These calculated values have been blurred a little, so none is exact

Compound; Symmetry; System; Theory; Remark; Result
rhombohedral YOF; -; interstitial B diffusion, charge state +3; approximate r²SCAN; "In r2SCAN a form with the displaced host atom further from the guest, or the host further rearranged, lies up to 0.2 eV below the lowest compact form; In r2SCAN the search met a form with two or more host atoms on other elements' sites, 1.2 eV under the path's top"; migration barrier within the (0 0 1) plane 1.23 eV
orthorhombic YF3; -; interstitial Ta diffusion, charge state +5; approximate HSE06; The lowest form's or the saddle's largest moves, in the smaller cell and then in HSE06, add up to over 0.8 Å, so HSE06's value is less sure; migration energy (E_m) parallel to [0 1 0] 1.65 eV
3C-SiC; -; interstitial O diffusion, charge state 0; approximate HSE06; r2SCAN's barrier changed by +0.33 eV from the smaller supercell to the larger, so it may not be converged in the cell's size; migration barrier in all three dimensions 3.68 eV
In2O3; Ia-3; Zn migration by the vacancy mechanism, bixbyite, on In's site, paired with a vacancy of In, charge -4; approximate r²SCAN; The guest and the vacancy have formal charges of one sign, so they may repel, and be kept together only by the definition; migration barrier in all three dimensions 2.31 eV
corundum Al2O3; -; interstitial Mg diffusion, charge state +2; approximate r²SCAN; -; migration barrier in all three dimensions 2.64 eV
W; Im-3m; Ga migration by the vacancy mechanism, bcc, on W's site, paired with a vacancy of W; approximate r²SCAN; -; migration barrier in all three dimensions 1.79 eV
hexagonal La2O3; -; interstitial Sb diffusion, charge state -1; approximate r²SCAN; -; migration barrier within the (0 0 1) plane 0.28 eV
β-Si3N4; -; interstitial Fe diffusion, charge state 0, unpaired electrons: 2; approximate r²SCAN; -; migration energy (E_m) parallel to [0 0 1] 0.21 eV
ZrO2; P21/c; vanadium migration by the interstitial mechanism, monoclinic, charge +5; approximate r²SCAN; -; migration energy (E_m) parallel to [1 0 1] 1.91 eV
SnO2; P42/mnm; Mg migration by the interstitial mechanism, rutile, charge +2; approximate r²SCAN; -; migration energy (E_m) parallel to [0 0 1] 0.61 eV
Al; Fm-3m; Zn migration by the vacancy mechanism, fcc, on Al's site, paired with a vacancy of Al; approximate r²SCAN; -; migration barrier in all three dimensions 0.52 eV
fluorite-type CoSi2; -; diffusion of the P_Si-V_Si complex; approximate r²SCAN; -; migration barrier in all three dimensions 1.82 eV
zinc-blende ZnTe; -; diffusion of the Si_Zn-V_Zn complex, charge state 0; approximate HSE06; -; migration barrier in all three dimensions 2.39 eV
NiSi2; Fm-3m; Ta migration by the vacancy mechanism, fluorite-type, on Ni's site, paired with a vacancy of Ni; approximate r²SCAN; In r2SCAN the search met a form with two or more host atoms on other elements' sites, 1.7 eV under the path's top; migration barrier in all three dimensions 2.37 eV
Sc2O3; Ia-3; B migration by the vacancy mechanism, bixbyite, on Sc's site, paired with a vacancy of Sc, charge -3; approximate r²SCAN; -; migration barrier in all three dimensions 3.09 eV
fluorite-type CaF2; -; interstitial Na diffusion, charge state +1; approximate HSE06; -; migration barrier in all three dimensions 3.26 eV